Within an ML model of the study of a defect (r²SCAN, against HSE06's band edges), interstitial Ni (Ni_i) in Mg3B2N4 (C2/c, No. 15) (remark: further charges may be stable) is found to have a mid-gap defect formation energy in the most favourable chemical-potential limit of 2.62 eV.
Mg at the Cu position (Mg_Cu) in copper indium selenide (CuInSe2) (I-42d, No. 122) (in the growth that favours it most) was studied in ML-r²SCAN with HSE06 band edges (remark: further charges may be stable), where its formation energy with the Fermi level at midgap equals 0.01 eV.